Predictions of a model fitted to DFT for possibly hypothetical materials (not simulated directly)

We ran ML-r2SCAN meta-GGA on RhMnSi (space group #62) and found that its atomisation energy per atom is 5.15 eV atom⁻¹.